Machine-learning estimates, not calculations

formula & theory & remark & separation work [J m-2] \\
\hline
fluorite-type PtIn2(110)/hexagonal V2AlC(10-10) & ML-estimated r2SCAN+rVV10 & - & 1.63 \\
rhombohedral Ni3C(01-12)/orthorhombic Ag2SiO3(010) & ML-estimated r2SCAN+rVV10 & this method failed a lab check: work of separation & 2.44 \\